Surrogate-model predictions

Q: What does surrogate r²SCAN+rVV10 give for the CrB-type TaB (001)/B2 HoRh (111) interface?
A: The interfacial work of separation is 4.14 J/m².

Task: estimate the surrogate r²SCAN+rVV10 result for the TaN (11-20) (P-6m2)/chalcopyrite AgGaTe<sub>2</sub> (101) interface (remark: this method failed a lab check: work of separation).
Answer: interfacial work of separation 1.74 J/m²

Task: estimate the surrogate r²SCAN+rVV10 result for the loellingite FeAs<sub>2</sub> (010)/orthorhombic BaCO<sub>3</sub> (100) interface.
Answer: interfacial work of separation 0.7 J/m²

Q: What does surrogate r²SCAN+rVV10 give for the monoclinic ScTaO<sub>4</sub> (010)/orthorhombic antiperovskite Sr<sub>3</sub>SiO (010) interface?
A: The interfacial work of separation is 1.54 J/m².

Q: What does surrogate r²SCAN+rVV10 give for Pm-3m HfRu(100) on Fm-3m K2Te(110) (remark: this method failed a lab check: work of separation)?
A: The interfacial work of separation is 1.17 J/m².

Task: estimate the surrogate r²SCAN+rVV10 result for the hexagonal Pt<sub>2</sub>Si<sub>3</sub> (0001)/L12 ScRh<sub>3</sub> (100) interface.
Answer: interfacial work of separation 4.95 J/m²

Task: estimate the surrogate r²SCAN+rVV10 result for Fm-3m ErSb(100) on F-43m InP(100) (remark: this method failed a lab check: work of separation).
Answer: interfacial work of separation 1.21 J/m²

Task: estimate the surrogate r²SCAN+rVV10 result for Fm-3m Rh(111) on Cmcm TiSi2(021).
Answer: interfacial work of separation 4.58 J/m²

Task: estimate the surrogate r²SCAN+rVV10 result for the rhombohedral Sb (01-15)/rhombohedral SrSn<sub>2</sub>As<sub>2</sub> (0001) interface.
Answer: interfacial work of separation 0.39 J/m²

Q: What does surrogate r²SCAN+rVV10 give for the orthorhombic Ta<sub>5</sub>B<sub>6</sub> (010)/cubic Lu<sub>2</sub>Ti<sub>2</sub>O<sub>7</sub> (100) interface (remark: this method failed a lab check: work of separation)?
A: The interfacial work of separation is 1.43 J/m².

Task: estimate the surrogate r²SCAN+rVV10 result for I41/amd Sn(100) on Pm-3m ThRh3(111).
Answer: interfacial work of separation 3.08 J/m²

Q: What does surrogate r²SCAN+rVV10 give for the tetragonal Y<sub>2</sub>BiO<sub>2</sub> (101)/rhombohedral Bi<sub>2</sub>Te<sub>2</sub>Se (0001) interface (remark: this method failed a lab check: work of separation)?
A: The interfacial work of separation is 0.68 J/m².

Q: What does surrogate r²SCAN+rVV10 give for the perovskite GdScO<sub>3</sub> (100)/cubic PbTiO<sub>3</sub> (100) interface?
A: The interfacial work of separation is 2.17 J/m².

Q: What does surrogate r²SCAN+rVV10 give for Fe (110) on an In<sub>2</sub>O<sub>3</sub> (11−20) (corundum structure) substrate (remark: this method failed a lab check: a work of adhesion's change between two substrates)?
A: The interfacial work of separation is 2.47 J/m².

Task: estimate the surrogate r²SCAN+rVV10 result for the monoclinic NbAs<sub>2</sub> (20-1)/trigonal NiTe<sub>2</sub> (0001) interface.
Answer: interfacial work of separation 0.83 J/m²

Q: What does surrogate r²SCAN+rVV10 give for the tetragonal FePt (001)/chalcopyrite MgGeP<sub>2</sub> (110) interface (remark: this method failed a lab check: work of separation)?
A: The interfacial work of separation is 3.15 J/m².